Estimates from a network trained on simulations for known or invented materials

ML-r2SCAN gives Hf4Ti2Ni5Ir (space group P4/mmm) a resistivity–mean free path product along the worst axis of 32.3 ×10⁻¹⁶ Ω m².

ML-r2SCAN predicts that MnSiPd7Pt12W2 (space group P1) has a resistivity–mean free path product along the worst axis of 29.9 ×10⁻¹⁶ Ω m².

ML-r2SCAN gives Ti5Cr6Cu (space group Cmc21) a resistivity–mean free path product along the worst axis of 33.1 ×10⁻¹⁶ Ω m².

ML-r2SCAN predicts that Y2AlGa2 (space group Immm) has a resistivity–mean free path product along the worst axis of 25.8 ×10⁻¹⁶ Ω m².

ML-r2SCAN predicts that Co2MoAl (space group P4/mmm) has a resistivity–mean free path product along the worst axis of 17.8 ×10⁻¹⁶ Ω m².

ML-r2SCAN gives CaRhPd (space group Imma) a resistivity–mean free path product along the worst axis of 15.5 ×10⁻¹⁶ Ω m².

ML-r2SCAN predicts that ScPd3Ge2 (space group P-3m1) has a resistivity–mean free path product along the worst axis of 17.5 ×10⁻¹⁶ Ω m².

ML-r2SCAN predicts that Fe6NiRh5 (space group Immm) has a resistivity–mean free path product along the worst axis of 12.4 ×10⁻¹⁶ Ω m².

ML-r2SCAN gives Mg5InCu2Sn2 (space group P1) a resistivity–mean free path product along the worst axis of 25.7 ×10⁻¹⁶ Ω m².

ML-r2SCAN predicts that LaScNi4B4P6 (space group P-1) has a resistivity–mean free path product along the worst axis of 46.0 ×10⁻¹⁶ Ω m².

ML-r2SCAN predicts that SrCaGe3 (space group Cmcm) has a resistivity–mean free path product along the worst axis of 47.8 ×10⁻¹⁶ Ω m².

ML-r2SCAN predicts that Y2PdFe3Ge4 (space group P-4m2) has a resistivity–mean free path product along the worst axis of 39.9 ×10⁻¹⁶ Ω m².

ML-r2SCAN gives Y2Ta3Ga4 (space group P21/c) a resistivity–mean free path product along the worst axis of 37.1 ×10⁻¹⁶ Ω m².

ML-r2SCAN predicts that IrS (space group C2/m) has a resistivity–mean free path product along the worst axis of 88 ×10⁻¹⁶ Ω m².

ML-r2SCAN gives La5GaSi9Pd10 (space group R3m) a resistivity–mean free path product along the worst axis of 28.2 ×10⁻¹⁶ Ω m².

ML-r2SCAN+rVV10 predicts that Y4CrTeSe2 (space group P2/m) has a resistivity–mean free path product along the worst axis of 61 ×10⁻¹⁶ Ω m².

ML-r2SCAN+U predicts that TiVO2 (space group P4/mmm) has a resistivity–mean free path product along the worst axis of 28.3 ×10⁻¹⁶ Ω m².

ML-r2SCAN predicts that Y2Ir3PdBi4 (space group P-4m2) has a resistivity–mean free path product along the worst axis of 26.3 ×10⁻¹⁶ Ω m².

ML-r2SCAN predicts that La4AuSn (space group P21/m) has a resistivity–mean free path product along the worst axis of 38.8 ×10⁻¹⁶ Ω m².

ML-r2SCAN+rVV10 gives Nb2RuS6 (space group C2/m) a resistivity–mean free path product along the worst axis of 398 ×10⁻¹⁶ Ω m².

ML-r2SCAN predicts that Ni2Pt6Ge (space group C2/m) has a resistivity–mean free path product along the worst axis of 16.1 ×10⁻¹⁶ Ω m².

ML-r2SCAN gives Mn5Co31Ni10W6 (space group C2/m) a resistivity–mean free path product along the worst axis of 28.5 ×10⁻¹⁶ Ω m².

ML-r2SCAN+rVV10 predicts that Ba3Bi8As2Pd7 (space group P4mm) has a resistivity–mean free path product along the worst axis of 58 ×10⁻¹⁶ Ω m².

ML-r2SCAN predicts that Y7Pt2O2 (space group Imm2) has a resistivity–mean free path product along the worst axis of 72 ×10⁻¹⁶ Ω m².